Machine-learning estimates, not calculations

estimated r²SCAN+rVV10 run on LaAsTe(001)/RbPrSe2(0001) finished: work of separation = 0.6 J/m²
estimated r²SCAN+rVV10 run on I4/mmm Mn2Au(001) on Pmmn RuB2(110) finished: work of separation = 3.7 J/m²
estimated r²SCAN+rVV10 run on LaZn(110)/Ti6O(10-10) finished: work of separation = 2.6 J/m²
estimated r²SCAN+rVV10 run on ZrTe2(0001)/Ta(110) finished: work of separation = 1.7 J/m²
estimated r²SCAN+rVV10 run on Fm-3m HfO2(110) on P2/c InTaO4(010) finished: work of separation = 1.8 J/m²
estimated r²SCAN+rVV10 run on cubic CdS(110)/Zn2SnO4(001) [spinel (100)] finished: work of separation = 1.1 J/m²
estimated r²SCAN+rVV10 run on Pt(111)/Na2S(111) (remark: this method failed a lab check: work of separation) finished: work of separation = 0.8 J/m²
estimated r²SCAN+rVV10 run on R3c BiFeO3(11-20) on Cmc21 HfGeTe4(010) finished: work of separation = 0.4 J/m²
estimated r²SCAN+rVV10 run on YPt3(110)/tetragonal PbTiO3(100) (remark: this method failed a lab check: work of separation) finished: work of separation = 2 J/m²
estimated r²SCAN+rVV10 run on I4/mmm Pt2Si(100) on Pm-3m PrB6(111) finished: work of separation = 2.1 J/m²
estimated r²SCAN+rVV10 run on Pnma ZrPtGe(001) on P63/m Nb3Se4(10-10) finished: work of separation = 1.6 J/m²
estimated r²SCAN+rVV10 run on YSi(001)/Sr(10-11) finished: work of separation = 1.3 J/m²
estimated r²SCAN+rVV10 run on MgSc2S4(100)/TlAlF4(001) finished: work of separation = 0.2 J/m²
estimated r²SCAN+rVV10 run on Cu(111)/Sr2Ru3O10(100) finished: work of separation = 1.5 J/m²
estimated r²SCAN+rVV10 run on I4/mmm In(001) on Fddd BaAu2P4(001) (remark: this method failed a lab check: work of separation) finished: work of separation = 1.2 J/m²
estimated r²SCAN+rVV10 run on LaOBr(001)/Ba2BiSbO6(11-20) finished: work of separation = 0.3 J/m²
estimated r²SCAN+rVV10 run on Mo(110)/Fe3Si(100) finished: work of separation = 4.9 J/m²
estimated r²SCAN+rVV10 run on Co2Si(101)/FePt(100) finished: work of separation = 4.8 J/m²
estimated r²SCAN+rVV10 run on P63/mmc Hf2S(0001) on P42/mnm MoO2(101) finished: work of separation = 4.2 J/m²
estimated r²SCAN+rVV10 run on Imm2 Cu2SnTe3(010) on P63/mmc Ti2GaC(0001) finished: work of separation = 2.7 J/m²
estimated r²SCAN+rVV10 run on Rb2Se3(010)/SiS2(010) finished: work of separation = 0.2 J/m²
estimated r²SCAN+rVV10 run on V3Sb(110)/MgNb2O6(010) (remark: this method failed a lab check: work of separation) finished: work of separation = 2.9 J/m²
estimated r²SCAN+rVV10 run on PdGe(011)/Au2O3(010) (remark: this method failed a lab check: work of separation) finished: work of separation = 2.8 J/m²
estimated r²SCAN+rVV10 run on MgCN2(01-12)/ScN(100) finished: work of separation = 1 J/m²
estimated r²SCAN+rVV10 run on Ir(111)/RuTe2(111) (remark: this method failed a lab check: work of separation) finished: work of separation = 2.5 J/m²
estimated r²SCAN+rVV10 run on R-3m NaErS2(10-14) on Cmc21 SrBi2Ta2O9(100) finished: work of separation = 1.1 J/m²
estimated r²SCAN+rVV10 run on Sc3InN(110)/LaCu2(10-10) finished: work of separation = 2.5 J/m²
estimated r²SCAN+rVV10 run on TiAl(001)/Ba3SiO5(001) (remark: this method failed a lab check: work of separation) finished: work of separation = 1.5 J/m²
estimated r²SCAN+rVV10 run on Te(10-10)/Hf2N2S(0001) finished: work of separation = 0.4 J/m²
estimated r²SCAN+rVV10 run on Rh(110)/Sr4P2O(001) (remark: this method failed a lab check: work of separation) finished: work of separation = 2.3 J/m²
estimated r²SCAN+rVV10 run on ThTe(110)/Ti2N(110) finished: work of separation = 2.4 J/m²
estimated r²SCAN+rVV10 run on Pna21 ZnGeN2(100) on P-1 HfZrO4(101) [baddeleyite (-101)] finished: work of separation = 2.2 J/m²